1. Sc8GeSe4O3 (space group R-3m): ML-r²SCAN interband ε2 (0.5 eV) 38
2. Sc4CoGe12 (space group Im-3m): ML-r²SCAN interband ε2 (0.5 eV) 105
3. iridium platinum boride (IrPt2B) (space group Pmmn): ML-r²SCAN interband ε2 (0.5 eV) 106
4. neptunium zinc indium germanide (NpZn2In2Ge2) (space group P3m1): ML-r²SCAN interband ε2 (0.5 eV) 45
5. Mg-Cr-Ni compound MgCr2Ni3 (space group P4/mmm): ML-r²SCAN interband ε2 (0.5 eV) 74
6. tin tungsten oxide (Sn2WO4) (space group Pbcn): ML-r²SCAN interband ε2 (0.5 eV) 10
7. La4SnAs2Se (space group P2/m): ML-r2SCAN+rVV10 interband ε2 (0.5 eV) 23
8. Ru-Co-Al compound RuCoAl2 (space group P4/mmm): ML-r²SCAN interband ε2 (0.5 eV) 37
9. La-Cu-Pt-Au compound LaCu2PtAu4 (space group Imma): ML-r²SCAN interband ε2 (0.5 eV) 77
10. La-Ca-Pd-In compound LaCaPd4In2 (space group P-6m2): ML-r²SCAN interband ε2 (0.5 eV) 89
11. CaRhCN (space group C222): ML-r²SCAN interband ε2 (0.5 eV) 7
12. ruthenium gallium phosphide (Ru2Ga2P) (space group P4/mbm): ML-r²SCAN interband ε2 (0.5 eV) 22
13. Ca4Ga11Ni5Ir2 (space group P63mc): ML-r²SCAN interband ε2 (0.5 eV) 83
14. CoAg6Zn5 (space group Cmmm): ML-r²SCAN interband ε2 (0.5 eV) 104
15. barium rhodium indium germanide (Ba2RhIn3Ge4) (space group C2/m): ML-r²SCAN interband ε2 (0.5 eV) 59
16. La-Mn-Ni compound LaMnNi2 (space group C2/m): ML-r²SCAN interband ε2 (0.5 eV) 65
17. Rh-Cu-Zn compound RhCu14Zn (space group Amm2): ML-r²SCAN interband ε2 (0.5 eV) 113
18. Cr-Co-Ni compound Cr2Co3Ni3 (space group P4/mmm): ML-r²SCAN interband ε2 (0.5 eV) 68
19. Y-Mo-Ga compound Y3Mo2Ga2 (space group I4/mmm): ML-r²SCAN interband ε2 (0.5 eV) 37
20. Ba-Ca-Pt compound Ba2CaPt (space group Pnna): ML-r²SCAN interband ε2 (0.5 eV) 50
21. praseodymium magnesium germanide (PrMgGe2) (space group Pnma): ML-r²SCAN interband ε2 (0.5 eV) 39
22. Nd3Dy3ZrTiSb10 (space group R3m): ML-r2SCAN+rVV10 interband ε2 (0.5 eV) 29
23. Sc3NiPo (space group Pnma): ML-r²SCAN interband ε2 (0.5 eV) 41
24. magnesium titanium boride (MgTiB4) (space group Pbam): ML-r²SCAN interband ε2 (0.5 eV) 36
25. La4AuSn3 (space group P4/mmm): ML-r²SCAN interband ε2 (0.5 eV) 48
26. ZrYNi2Sb4 (space group P4mm): ML-r2SCAN+rVV10 interband ε2 (0.5 eV) 66
27. MgPd14Sn (space group P4/mmm): ML-r²SCAN interband ε2 (0.5 eV) 110
28. NiTeSe (space group Cm): ML-r2SCAN+rVV10 interband ε2 (0.5 eV) 48
29. Ta4SiC2 (space group P63/mmc): ML-r²SCAN interband ε2 (0.5 eV) 60
30. Ti-Ta-Co compound TiTa4Co5 (space group P4/mmm): ML-r²SCAN interband ε2 (0.5 eV) 54
31. barium indium phosphide (Ba6In2P) (space group P-62m): ML-r²SCAN interband ε2 (0.5 eV) 25
32. Hf2Mg3Si2Rh7 (space group P4/mmm): ML-r²SCAN interband ε2 (0.5 eV) 51